These calculated values have been blurred a little, so none is exact.

Going by approximate HSE06, the E_bind for neutral pair from neutral constituents (positive = bound) for the V_Ge-P_Ge associate in diamond-cubic Ge (Fd-3m, No. 227) should be 1.32 eV.
Property: E_bind for neutral pair from neutral constituents (positive = bound); system: O on C's site next to Sn on C's site in C (Fd-3m); approximate HSE06 value: about 3.75 eV.
When the H_i-Zr_Hf associate in monoclinic HfO2 (P2_1/c, No. 14) is treated with approximate HSE06, the E_bind for neutral pair from neutral constituents (positive = bound) is 0.06 eV.
According to approximate HSE06, the E_bind for neutral pair from neutral constituents (positive = bound) for the H_i-V_Ga associate in β-Ga2O3 (remark: v_Ga–H_i can rearrange into a lower defect; v_Ga can rearrange into a lower defect) equals 4.02 eV.
In approximate HSE06, the E_bind for neutral pair from neutral constituents (positive = bound) associated with the In_Zn-F_O associate in wurtzite ZnO is about -1.0 eV.
With exchange and correlation described by approximate HSE06, the E_bind for neutral pair from neutral constituents (positive = bound) for the Nb_Ti-Al_Ti associate in rutile TiO2 (P4_2/mnm, No. 136) (remark: sensitive to the host's soft mode) is about 2.8 eV.
